Estimates for ideal, clean interfaces

the K2Pt (110) [Fm-3m]/RbLaS2 (0001) [R-3m] interface was studied in ML-r2SCAN+rVV10, where its work of separation equals 0.46 J m-2.